formula  space group  case  theory  remark  result
ScSe$_3$Si  No. 148  nitrogen dopant on a selenium site, in the growth that favours it most  ML-r2SCAN+rVV10 with HSE06 band edges  further charges may be stable  energy of defect formation with the Fermi level at the gap centre 2.5 eV
potassium scandium tetrafluoride  No. 144  -  ML-r2SCAN  -  effective mass (holes) 29 m₀
Gd$_2$Te$_5$Zr  No. 63  -  ML-r2SCAN, with HSE06's ε∞  -  static ε$_r$ 17
Pb(111) on KCl(001) (rock salt structure)  -  -  ML-r2SCAN+rVV10  this method failed a lab check  work of separation (WoS) 0.2 J/m2
glassy aluminum boron zirconium calcium oxide (Al$_{0.57}$B$_{0.2}$Zr$_{0.16}$Ca$_{0.07}$O$_{1.545}$)  -  -  ML-r2SCAN+rVV10  a learned potential made the glass  mass density (ρ) 3.4 g cm⁻³
Cu$_4$Li$_6$S$_{20}$Sn$_5$Zn$_5$  No. 12  -  ML-r2SCAN+rVV10  -  electron effective mass m* 0.4 m₀
Na$_3$Ni$_2$O$_6$  No. 12  -  ML-r2SCAN  -  heat of formation -1.3 eV atom⁻¹
glassy Se-Si-Ge (23 at.% Si and 18 at.% Ge, balance Se)  -  -  ML-r2SCAN  a learned potential made the glass  static dielectric constant ε$_0$ 10
GaN$_2$Y(010) surface  No. 26  -  ML-r2SCAN  -  valence band maximum below the vacuum level 3.5 eV
Al(110) [Fm$\bar{3}$m] on top of CoGe$_2$(110) [Cmce]  -  -  ML-r2SCAN+rVV10  this method failed a lab check  work of interfacial separation 2.7 J/m2
V4PtGa5  P4/mmm  -  ML-r2SCAN  -  bulk modulus B 132 GPa
La(001) on top of Si-ended X1 oxyorthosilicate-structured La$_2$SiO$_5$(010)  -  -  ML-r2SCAN+rVV10 with HSE06 band edges  -  Schottky barrier Φ$_n$ 1.1 eV
MgBeSe2  I-42d  P on Se's site  an ML model of the study of a defect (r2SCAN, against HSE06's band edges)  further charges may be stable  mid-gap defect formation energy in the most favourable chemical-potential limit 1.0 eV
SrV$_2$O$_6$(100) [Pnma] on top of GaP(100) [F$\bar{4}$3m], fit 2  -  -  ML-r2SCAN+rVV10  this method failed a lab check  work of interfacial separation 0.7 J/m2
HfPdPt$_2$  No. 63  -  ML-r2SCAN  -  room-temperature resistivity 15 uOhm cm
Cr  I-43m  dilute Ni solute  ML-r2SCAN  -  E$_{sol}$ relative to the pure solute element 0.2 eV
In$_3$K$_2$Na$_2$O$_8$Sc  No. 166  -  ML-HSE06  -  predicted band-gap energy 4.2 eV
I4/mcm TiSb2(101) on Fm-3m CaS(100)  -  -  ML-r2SCAN+rVV10 with HSE06 band edges  this method failed a lab check  Schottky barrier Φ$_n$ 1.1 eV
ordered Hf$_{0.75}$Zr$_{0.25}$O$_2$  No. 1  niobium dopant on a hafnium site  ML-r2SCAN with HSE06 band edges  further charges may be stable  acceptor ionization energy (0/-1) 4.2 eV
SrHf15O31  P1  -  ML-r2SCAN  -  bulk modulus B 201 GPa
BiSiTe  No. 139  -  ML-r2SCAN  -  shear modulus 17 GPa
La$_7$O$_{24}$Sb$_8$Sr  No. 221  neutral vacant oxygen site, O-rich  ML-r2SCAN  -  E$_f$ 2.2 eV
Pnma GdGaO3(100) on I-42m Cu2ZnGeSe4(001)  -  -  ML-r2SCAN+rVV10  this method failed a lab check  work of interfacial separation 0.7 J/m2
Rb$_5$SbSe$_8$W(151) surface  No. 43  -  ML-r2SCAN+rVV10  -  surface formation energy 0.3 J/m2
In$_{0.25}$Ga$_{0.75}$As$_{0.1875}$Sb$_{0.8125}$–In$_{0.4375}$Ga$_{0.5625}$As$_{0.8125}$P$_{0.1875}$ heterointerface, strained to InP (001)  -  -  ML-HSE06 with spin–orbit coupling  this method failed a lab check  barrier height for holes going from In$_{0.25}$Ga$_{0.75}$As$_{0.1875}$Sb$_{0.8125}$ to In$_{0.4375}$Ga$_{0.5625}$As$_{0.8125}$P$_{0.1875}$ 0.8 eV
Ba$_6$HgMn$_4$O$_{15}$  No. 155  -  ML-r2SCAN+U and HSE06  -  static ε$_r$ 20
La$_6$NZn  No. 148  -  ML-r2SCAN  -  predicted band-gap energy 0.0 eV
ScTaO$_4$(010) [P2/c] with a MoP(10$\bar{1}$0) [P$\bar{6}$m2] overlayer  -  -  ML-r2SCAN+rVV10 with HSE06 band edges  this method failed a lab check  Schottky barrier Φ$_n$ 2.0 eV
cupric telluride  No. 186  -  ML-r2SCAN+rVV10  -  α$_V$/3 at 300 K 9 ppm/°C
AsPtSr  No. 62  -  ML-r2SCAN+rVV10  -  predicted band-gap energy 0.0 eV
BaRuTm  No. 129  -  ML-r2SCAN  -  bulk modulus B 26 GPa
FeHfRh$_2$(103) surface  No. 123  -  ML-r2SCAN  -  electron work function 4.2 eV